Estimates for ideal, clean interfaces

crystal & functional & remark & W_sep [J m⁻²] \\
\hline
Imm2 Cu2SnTe3(121)/R-3m RbSmS2(11-20) & ML-estimated r2SCAN+rVV10 & this method failed a lab check: work of separation & 0.63 \\
F-43m AlSb(100) on P4/nmm SnO(001) & ML-estimated r2SCAN+rVV10 & - & 0.38 \\